Learned estimates of DFT results for possibly hypothetical materials

With ML-HSE06 on a learned potential's paths, we obtain for oxygen vacancy hopping in Rb$_{2}$Zn$_{2}$O$_{3}$ (C2/m, no. 12) (ion charge: -2, path: the easiest) a diffusion energy barrier of 0.72 eV.

Calculations on diffusion of interstitial barium in Ba$_{12}$RhRu$_{5}$ (C2/m, no. 12) (path: the easiest) with ML-r2SCAN+rVV10 on a learned potential's paths yield a diffusion energy barrier of 0.37 eV.

With ML-r2SCAN+rVV10 on a learned potential's paths, we obtain for sulfur vacancy hopping in ScSbS$_{3}$ (Pnma, no. 62) (ion charge: -2, path: the easiest) a diffusion energy barrier of 0.85 eV.

Calculations on diffusion of interstitial sulfur in Gd$_{3}$AlVS$_{7}$ (P6$_{3}$, no. 173) (path: the easiest) with ML-r2SCAN+rVV10 on a learned potential's paths yield a diffusion energy barrier of 0.44 eV.

With ML-HSE06 on a learned potential's paths, we obtain for oxygen vacancy hopping in BeV$_{2}$O$_{6}$ (C2/c, no. 15) (ion charge: -2, path: the easiest) a diffusion energy barrier of 0.74 eV.

Calculations on yttrium vacancy hopping in yttrium orthotantalate (YTaO$_{4}$) (P2/c, no. 13) (ion charge: 3, path: the easiest) with ML-r2SCAN on a learned potential's paths yield a diffusion energy barrier of 2.60 eV.

With ML-r2SCAN on a learned potential's paths, we obtain for diffusion of interstitial zinc in dizinc stannate (Zn$_{2}$SnO$_{4}$) (P4$_{1}$22, no. 91) (ion charge: 2, path: the easiest) a diffusion energy barrier of 0.32 eV.

With ML-HSE06 on a learned potential's paths, we obtain for aluminum vacancy hopping in GaAl$_{2}$Se$_{3}$ (P$\bar{3}$1m, no. 162) (ion charge: 2, path: the easiest) a diffusion energy barrier of 0.97 eV.

Calculations on diffusion of interstitial cobalt in Co$_{2}$O (Pn$\bar{3}$m, no. 224) (ion charge: 1, path: the easiest) with ML-r2SCAN on a learned potential's paths yield a diffusion energy barrier of 0.68 eV.

Calculations on Sr migration by the interstitial mechanism in SrSe (Fm-3m) (charge: 2, path: the easiest) with ML-HSE06 on a learned potential's paths yield a diffusion energy barrier of 0.88 eV.

Calculations on diffusion of interstitial lithium in Li$_{14}$Ni$_{2}$O$_{9}$ (P$\bar{3}$, no. 147) (ion charge: 1, path: the easiest) with ML-HSE06 on a learned potential's paths yield a diffusion energy barrier of 0.64 eV.

Calculations on Ca migration by the vacancy mechanism in Ca2SiO4 (Pbam) (charge: 2, path: the easiest) with ML-r2SCAN on a learned potential's paths yield a diffusion energy barrier of 0.64 eV.

Calculations on diffusion of interstitial hydrogen in C$_{9}$H$_{14}$N$_{2}$O$_{2}$S$_{2}$ (P$\bar{1}$, no. 2) (ion charge: 2, path: the easiest) with ML-HSE06 on a learned potential's paths yield a diffusion energy barrier of 0.51 eV.

Calculations on diffusion of interstitial silver in silver gallium diselenide (AgGaSe$_{2}$) (I$\bar{4}$2d, no. 122) (ion charge: 1, path: the easiest) with ML-r2SCAN on a learned potential's paths yield a diffusion energy barrier of 0.03 eV.

Calculations on lithium vacancy hopping in LiLaTl (P$\bar{6}$2m, no. 189) (path: the easiest) with ML-r2SCAN on a learned potential's paths yield a diffusion energy barrier of 0.65 eV.

With ML-r2SCAN on a learned potential's paths, we obtain for diffusion of interstitial potassium in K$_{2}$GeOS$_{2}$ (C2/m, no. 12) (ion charge: 2, path: the easiest) a diffusion energy barrier of 0.21 eV.